Rough figures, taken from calculations and perturbed at random

{"formula": "InP", "case": "C_{P}–V_{P}", "xc": "approximate DFT-HSE06", "association energy (> 0 is attractive) for C_{P}′ + V_{P}••• → (C_{P}–V_{P})•• [eV]": 1.01}